Estimates, from a fitted model

ML-estimated room-temperature resistivity [microhm-centimetres]:
LuC<sub>3</sub>B<sub>2</sub>: 37
Na<sub>1.53</sub>Tl<sub>0.27</sub>Mo<sub>6</sub>Se<sub>6</sub>: 140
Zr4GaC3: 46
Tl<sub>2</sub>Co<sub>3</sub>: 130
Gd<sub>2</sub>Sb: 180
Sr3AlS: 120
PrGaPd: 100
HfPrCIn: 53
Sr<sub>3</sub>N: 27
Ti2CuTe4: 270
ZrCr<sub>6</sub>P<sub>6</sub>: 170
Ba<sub>14</sub>Al<sub>8</sub>Ge<sub>3</sub>: 230
LaSi<sub>0.9</sub>Ge<sub>0.1</sub>: 130
Si2Pd: 37
PrScGe: 150
SmVSi3: 100
Nb<sub>6</sub>Ni<sub>16</sub>Sn<sub>7</sub>: 150
FePtO<sub>2</sub>: 9
Co4Mo: 54
Zr<sub>7</sub>Fe<sub>3</sub>H<sub>8</sub>: 69
Zn13Rh2: 22
Nd<sub>3</sub>Fe<sub>4</sub>Ge<sub>6</sub>: 170
SrSiPt<sub>3</sub>: 39
LaTiH<sub>3</sub>: 78
PrMo<sub>4</sub>Te<sub>12</sub>: 240
AlNi4 (space group I4/m): 19
RbLa (space group Fd-3m): 50
Sr<sub>3</sub>PdN (space group Pm-3m): 78
LiBa<sub>6</sub>: 56
tetragonal ErNi₂Ge₂Os (space group No. 139): 110
KFe<sub>2</sub>Sb<sub>2</sub> (space group I4/mmm): 270
RbP<sub>2</sub>Ru<sub>2</sub>: 66